Machine-learning estimates, not calculations

Q: What does ML-estimated HSE06 hybrid DFT give for Al hopping between interstitial positions in diamond-cubic elemental silicon (+3 charge state)?
A: The migration barrier is 1.04 eV.

Task: estimate the ML-predicted HSE06 hybrid DFT result for a defect pair of Zr substituting for In and Re substituting for In (ZrIn–ReIn) in cubic diindium trioxide (remark: shallow levels aren't counted).
Answer: transition level above valence band (+4/+3) 1.58 eV

Q: What does ML-HSE06 hybrid DFT give for a defect pair of Cu at an interstitial site and Re substituting for Zr (Cu_i–Re_Zr) in monoclinic zirconium(IV) oxide?
A: The binding energy (positive if they attract) (Re_Zr(+2) + Cu_i(+1) → Re_Zr–Cu_i(+3)) is 0.06 eV.

Task: estimate the ML-predicted HSE06 hybrid DFT result for a vacancy of N next to interstitial Ga in wurtzite GaN (space group P63mc) (remark: shallow levels aren't counted).
Answer: transition level below conduction band (+1/0) 0.61 eV

Task: estimate the ML-predicted HSE06 hybrid DFT result for a defect pair of S substituting for C and Pt substituting for C (SC–PtC) in β-carborundum (remark: shallow levels aren't counted).
Answer: transition level above valence band (+1/0) 1.49 eV

Task: estimate the ML-predicted HSE06 hybrid DFT result for a defect pair of Nb substituting for Y and Hf substituting for Y (NbY–HfY) in cubic yttrium sesquioxide.
Answer: binding energy (positive if they attract) (between neutral defects) 0.24 eV

Q: What does surrogate HSE06 hybrid DFT give for a defect pair of N substituting for O and Ga substituting for La (NO–GaLa) in rhombohedral lanthanum aluminium oxide?
A: The binding energy (positive if they attract) (Ga_La(-2) + N_O(-1) → Ga_La–N_O(-3)) is 0.07 eV.

Q: What does surrogate HSE06 hybrid DFT give for a defect pair of Ta substituting for Al and K substituting for Al (TaAl–KAl) in zinc blende aluminium arsenide?
A: The binding energy (positive if they attract) (Fermi level at mid-gap) is 1.17 eV.

Task: estimate the ML-estimated HSE06 hybrid DFT result for Sn hopping between interstitial positions in orthorhombic disilicon dinitride oxide (neutral).
Answer: migration barrier 0.86 eV

Q: What does ML-HSE06 hybrid DFT give for a defect pair of Sr substituting for Ga and a Ga-on-As antisite defect (SrGa–GaAs) in cubic gallium monoarsenide (remark: shallow levels aren't counted)?
A: The transition level above valence band (+1/0) is 0.27 eV.

Q: What does surrogate HSE06 hybrid DFT give for a defect pair of Y substituting for La and Be substituting for La (YLa–BeLa) in hexagonal lanthanum sesquioxide?
A: The binding energy (positive if they attract) (Be_La(+1) + Y_La(0) → Be_La–Y_La(+1)) is 0.27 eV.

Q: What does estimated HSE06 hybrid DFT give for a defect pair of As substituting for Zn and Al substituting for Zn (AsZn–AlZn) in zinc blende ZnS (space group F-43m) (remark: shallow levels aren't counted)?
A: The transition level below conduction band (+2/0) is 1.64 eV.

Q: What does ML-HSE06 hybrid DFT give for vacancy-mediated As diffusion on the Zn sublattice in wurtzite zinc monoxide (-1 charge state)?
A: The migration barrier is 1.77 eV.

Task: estimate the ML-estimated HSE06 hybrid DFT result for a defect pair of Nb substituting for Sc and N substituting for O (NbSc–NO) in cubic scandium sesquioxide.
Answer: binding energy (positive if they attract) (N_O(+4) + Nb_Sc(+2) → N_O–Nb_Sc(+6)) -1.82 eV

Task: estimate the ML-HSE06 hybrid DFT result for interstitial Cu next to interstitial vanadium (V, which isn't a vacancy) in α-SnO (space group P4/nmm) (remark: shallow levels aren't counted).
Answer: transition level above valence band (+4/+3) 0.17 eV

Q: What does ML-predicted HSE06 hybrid DFT give for a defect pair of Fe at an interstitial site and Zn substituting for Be (Fe_i–Zn_Be) in wurtzite beryllium monoxide (remark: shallow levels aren't counted)?
A: The transition level above valence band (-2/-4) is 9.3 eV.

Q: What does surrogate HSE06 hybrid DFT give for C on O's site next to interstitial Mn in Cu2O (space group Pn-3m) (remark: shallow levels aren't counted)?
A: The transition level above valence band (+1/0) is 1 eV.

Task: estimate the estimated HSE06 hybrid DFT result for C on O's site next to In on Si's site in HfSiO4 (space group I41/amd) (remark: shallow levels aren't counted).
Answer: transition level above valence band (+5/+3) 2.06 eV

Q: What does ML-estimated HSE06 hybrid DFT give for a defect pair of Mg substituting for Ga and Cl substituting for P (MgGa–ClP) in 3C-gallium monophosphide (remark: shallow levels aren't counted)?
A: The transition level above valence band (+1/0) is 1.76 eV.

Task: estimate the estimated HSE06 hybrid DFT result for a defect pair of N at an interstitial site and In substituting for W (N_i–In_W) in 2H-tungsten(IV) sulfide (space group P63/mmc).
Answer: binding energy (positive if they attract) (In_W(-2) + N_i(0) → In_W–N_i(-2)) 0.25 eV

Q: What does ML-predicted HSE06 hybrid DFT give for a defect pair of Zr substituting for Al and Y substituting for Al (ZrAl–YAl) in α-aluminum(III) oxide (space group R-3c)?
A: The binding energy (positive if they attract) (Y_Al(0) + Zr_Al(-1) + e⁻ → Y_Al–Zr_Al(-2)) is 0.97 eV.

Task: estimate the surrogate HSE06 hybrid DFT result for a defect pair of N at an interstitial site and As substituting for Si (N_i–As_Si) in α-quartz silicon(IV) oxide (space group P3221).
Answer: binding energy (positive if they attract) (As_Si(+1) + N_i(+1) → As_Si–N_i(+2)) -1.5 eV

Q: What does ML-HSE06 hybrid DFT give for a defect pair of Fe at an interstitial site and Zr substituting for Hf (Fe_i–Zr_Hf) in ferroelectric orthorhombic hafnium(IV) oxide?
A: The binding energy (positive if they attract) (between neutral defects) is 0.07 eV.

Task: estimate the ML-HSE06 hybrid DFT result for a defect pair of Co at an interstitial site and Ca substituting for In (Co_i–Ca_In) in zinc blende indium monophosphide.
Answer: binding energy (positive if they attract) (Ca_In(-1) + Co_i(+2) → Ca_In–Co_i(+1)) 0.87 eV

Task: estimate the ML-estimated HSE06 hybrid DFT result for a defect pair of Cr at an interstitial site and Hf substituting for Zn (Cr_i–Hf_Zn) in zinc blende ZnSe (space group F-43m).
Answer: binding energy (positive if they attract) (Hf_Zn(+2) + Cr_i(0) → Hf_Zn–Cr_i(+2)) 0.39 eV

Q: What does estimated HSE06 hybrid DFT give for a defect pair of Al substituting for Ga and Ag substituting for Ga (AlGa–AgGa) in indium gallium zinc oxide (InGaZnO4) (space group P2/m) (modeled as an ordered alloy) (remark: shallow levels aren't counted)?
A: The transition level above valence band (+1/0) is 0.49 eV.

Q: What does estimated HSE06 hybrid DFT give for a defect pair of Cu at an interstitial site and Ga substituting for Mg (Cu_i–Ga_Mg) in B1 magnesium monoxide?
A: The binding energy (positive if they attract) (Fermi level at mid-gap) is -0.24 eV.

Task: estimate the ML-estimated HSE06 hybrid DFT result for a defect pair of vanadium at an interstitial site and H at an interstitial site in diamond-cubic germanium (space group Fd-3m).
Answer: binding energy (positive if they attract) (Fermi level at mid-gap) 1.48 eV

Task: estimate the ML-estimated HSE06 hybrid DFT result for Ca hopping between interstitial positions in zinc blende boron monoarsenide (+2 charge state).
Answer: migration barrier 1.97 eV

Task: estimate the estimated HSE06 hybrid DFT result for a defect pair of Fe substituting for Al and Ca substituting for Al (FeAl–CaAl) in w-aluminium nitride.
Answer: binding energy (positive if they attract) (Fermi level at the conduction band's bottom) -0.43 eV

Task: estimate the ML-estimated HSE06 hybrid DFT result for a defect pair of a vacant N site and W substituting for B (VN–WB) in hexagonal boron nitride (remark: shallow levels aren't counted).
Answer: transition level below conduction band (+3/+2) 5.41 eV

Task: estimate the estimated HSE06 hybrid DFT result for a defect pair of Sb substituting for Ge and Mg substituting for Si (SbGe–MgSi) in zinc blende SiGe (modeled as an ordered alloy) (remark: shallow levels aren't counted).
Answer: transition level below conduction band (0/-1) 1 eV